Neural-network predictions for known or invented materials (not simulated directly).

formula	space group	system	method	remark	transition level above valence band (+1/0) [eV]
Zn4Se3Te	No. 31	indium replacing zinc (In_Zn)	ML-r²SCAN+rVV10 with HSE06 band edges	further charges may be stable	2.2
ZnMg4S5	No. 12	missing sulfur atom (v_S)	ML-HSE	further charges may be stable	2.3
LuTlSe2	No. 166	cerium replacing lutetium (Ce_Lu)	ML-r²SCAN+rVV10 with HSE06 band edges	further charges may be stable	0.1
SrBa2As4	No. 43	sulfur replacing arsenic (S_As)	ML-r²SCAN+rVV10 with HSE06 band edges	further charges may be stable	0.5
C2H10CrN2O4	P212121	C on N's site	ML-r²SCAN with HSE06 band edges	further charges may be stable	2.1
InScN2	No. 26	missing indium atom (v_In)	ML-HSE	further charges may be stable	1.3
Sr2Cd3Rh2Se4S4	Fd-3m	interstitial Cd	ML-r²SCAN with HSE06 band edges	further charges may be stable	1.3
ZnCd3Te4	No. 215	indium replacing cadmium (In_Cd)	ML-r²SCAN+rVV10 with HSE06 band edges	further charges may be stable	1.7
BeZn2O3	No. 44	gold replacing beryllium (Au_Be)	ML-HSE	further charges may be stable	1.0
AlY3Ce3Na6S13	No. 1	sulfur interstitial (S_i)	ML-r²SCAN with HSE06 band edges	further charges may be stable	0.4
SnAl2MgAs4	No. 121	tin-on-aluminum antisite defect (Sn_Al)	ML-HSE	further charges may be stable	1.8
Si3S4O2	I-42m	Al on Si's site	ML-DD-RSH-CAM	further charges may be stable	0.9
GaCd2AgS4	No. 121	cadmium-on-silver antisite defect (Cd_Ag)	ML-HSE	further charges may be stable	2.1
Al4BeAs4Te	No. 2	promethium replacing tellurium (Pm_Te)	ML-r²SCAN with HSE06 band edges	further charges may be stable; 4f levels left out	0.8
MoB2S4	No. 156	sulfur-on-molybdenum antisite defect (S_Mo)	ML-HSE	further charges may be stable	0.2
Hf3Ni4O10	No. 139	chlorine replacing oxygen (Cl_O)	ML-r²SCAN with HSE06 band edges	further charges may be stable	3.1
Hf2LiNa4P5	No. 2	missing phosphorus atom (v_P)	ML-HSE	further charges may be stable	1.0
NbInSr2O6	No. 14	tungsten replacing niobium (W_Nb)	ML-HSE	further charges may be stable	4.0
Bi2BaO6	No. 162	bromine replacing oxygen (Br_O)	ML-r²SCAN with HSE06 band edges	further charges may be stable	2.6
Ag2MgGeO4	I-4	Sm on Ag's site	ML-HSE	further charges may be stable; 4f levels left out	1.9
Mg5SeS4	No. 139	aluminum replacing magnesium (Al_Mg)	ML-HSE	further charges may be stable	3.3
WTaAlO7	No. 52	fluorine replacing oxygen (F_O)	ML-HSE	further charges may be stable	3.5
V4TlS8	No. 160	sulfur-on-vanadium antisite defect (S_V)	ML-DD-RSH-CAM	further charges may be stable	0.5
SnCdNa2Se4	No. 121	cadmium-on-sodium antisite defect (Cd_Na)	ML-HSE	further charges may be stable	2.0
ScVO4	I41/amd	interstitial O	ML-r²SCAN with HSE06 band edges	further charges may be stable	1.2
YNbO4 (yttrium orthoniobate)	No. 88	chromium replacing niobium (Cr_Nb)	ML-HSE	further charges may be stable	1.7
MgSn2O5	Cmcm	Sc on Mg's site	ML-HSE	further charges may be stable	3.6
Pr2Se3O10	No. 14	missing selenium atom (v_Se)	ML-HSE	further charges may be stable; 4f levels left out	2.1
Cd2HgSe3	No. 9	hydrogen interstitial (H_i)	ML-HSE	further charges may be stable	0.9
GaMg2SbN4	No. 31	sulfur replacing antimony (S_Sb)	ML-HSE	further charges may be stable	2.3
NbNa7O6	No. 146	nitrogen replacing oxygen (N_O)	ML-HSE	further charges may be stable	1.2
BaMgO2	I-4	interstitial H	ML-HSE	further charges may be stable	3.5